Machine-learning estimates for known or invented materials (not calculations):

We ran ML-r²SCAN and PBEsol+U on Ba2MnAs2 (space group Cmc21) and found that its highest piezoelectric d constant for shear deformation is 17.7 pC/N. We ran ML-r²SCAN+rVV10 with HSE06 band edges on GeAsSe(001) [Pnna] on AgTcO4(001) [I41/a] and found that its conduction band offset (GeAsSe relative to AgTcO4) is 0.86 eV. When PdGaSi2 (space group Cmcm) is calculated with ML-r²SCAN, the theoretical density is 5.91 g/cc. We ran ML-r²SCAN on a neutral Ge vacancy in SrFe2Ge2 (space group I4/mmm) (Ge-rich conditions) and found that its formation energy before relaxation is 2.53 eV. We ran ML-r²SCAN on BaNi2B2 (space group I4/mmm) and found that its volume-normalised absorption cross-section of a small spherical particle in water over 400–700 nm is 21.5 μm²/μm³. When Y6ZnCa2 (space group P-62m) is calculated with ML-r²SCAN+rVV10, the (ρλ)_max (worst transport axis) is 96 ×10⁻¹⁶ Ω m². We ran ML-r²SCAN on Ba2Cu5N4 (space group Fmmm) and found that its volume-normalised absorption cross-section of a small spherical particle in water over 400–700 nm is 14.7 μm²/μm³. When Al0.1875Ga0.8125N/In0.375Al0.5Ga0.125N on GaN(0001) is calculated with ML-HSE06 + spin-orbit coupling, the estimated band gap E_g of Al0.1875Ga0.8125N is 3.60 eV. When Pm-3m HfRu(110) on Pmn21 Cu2MgSiSe4(010) is calculated with ML-r²SCAN+rVV10 with HSE06 band edges (remark: this method failed a lab check), the hole Schottky barrier is 1.12 eV. When F vacancy in Sr7NiRu8F48 (space group P1) is calculated with ML-r²SCAN with HSE06 band edges (remark: further charges may be stable), the transition level ε(-/0) measured down from the CBM is 0.09 eV. We ran ML-r²SCAN+rVV10 with HSE06 band edges on CdS(110) [F-43m] on Sb2AsS2(20-1) [C2/m] and found that its conduction band offset (CdS relative to Sb2AsS2) is -0.17 eV. We ran ML-r²SCAN on a neutral O vacancy in GdY3O6 (space group C2) (O-rich conditions) and found that its change in total magnetic moment is 0.00 μB. When CaLaY2Sb4 (space group P2/m) is calculated with ML-r²SCAN+rVV10, the DOS(E_F) is 0.392 per eV per atom. When C6H7N2CaO6 (space group P-1) is calculated with ML-r²SCAN+rVV10 shifted to the HSE06 gap, the theoretical maximum power conversion efficiency of a 0.5 μm thick solar cell from direct absorption is 0.0 %. We ran ML-r²SCAN on CaRuPF (space group P-3m1) and found that its ε″ (interband, 0.5 eV) is 2.79. When In6Ga6Si3Rh (space group Pmmm) is calculated with ML-r²SCAN, the resistivity–mean free path product along the best axis is 11.5 ×10⁻¹⁶ Ω m². When Mg6Pt5Cu (space group P2/m) is calculated with ML-r²SCAN, the theoretical density is 10.6 g/cc. We ran ML-r²SCAN+rVV10 on LiLa3Sc3Al3Se14 (space group P1) and found that its theoretical density is 4.87 g/cc. When BaPtAg (space group P63/mmc) is calculated with ML-r²SCAN, the wavelength at the reflectance minimum is 535 nm. When Gd2GaAsO7 (space group Imma) (300 K) is calculated with ML-r²SCAN, the constant-volume volumetric heat capacity ρc_v is 2.74 MJ/(m³ K). We ran ML-r²SCAN on BaPt3Ga5 (space group Cmcm) and found that its ω_p,max is 5.38 eV. We ran ML-r²SCAN+rVV10 on Pm-3m ScAl3(100) on R-3m TlBiS2(0001) and found that its shortest nearest-neighbour distance across the interface is 2.78 angstrom. When C7H14INS2Sn (space group P-1) is calculated with ML-r²SCAN+rVV10 shifted to the HSE06 gap, the direct absorption coefficient at 589 nm is 0.0 per μm. When Sn10H4O2S2 (space group P21/c) is calculated with ML-r²SCAN+rVV10, the Debye temperature θ_D is 174 K.